1. cubic ZnAl2O4(111) on top of hexagonal ZnO(0001)B, fit 2: ML-r2SCAN+rVV10 (remark: this method failed a lab check) W_sep 3.5 J m-2
2. Fm-3m Ag(110) on Pnma SrTa2O6(101): ML-r2SCAN+rVV10 (remark: this method failed a lab check) W_sep 0.7 J m-2
3. tetragonal RbN3(100) on top of zinc-blende ZnTe(110), fit 2: ML-r2SCAN+rVV10 (remark: this method failed a lab check) W_sep 0.4 J m-2
4. cubic LaRh2(111) on top of Al4Sn3(0001) [R-3m]: ML-r2SCAN+rVV10 (remark: this method failed a lab check) W_sep 2.9 J m-2